Estimated by a model fitted to DFT

## zinc-blende GaAs, extra Mn atom between lattice sites immediately neighbouring the V_As defect
estimated HSE06 results
remark: shallow levels aren't counted
transition level for 0/-1 relative to the VBM: 1.16 eV

## polar orthorhombic HfO2, extra Mn atom between lattice sites and a single C atom replacing Hf side by side
ML-HSE06 results
neutral complex dissociation energy: 2.18 eV

## SiO2 [P3221], Ga in interstitial configuration [-1], α-quartz
ML-HSE06 results
long-range migration barrier: 0.61 eV

## Si2N2O [Cmc21], one La atom in place of a host Si atom and a single Sb atom replacing Si side by side
estimated HSE06 results
binding energy for E_F pinned at mid-gap: 0.89 eV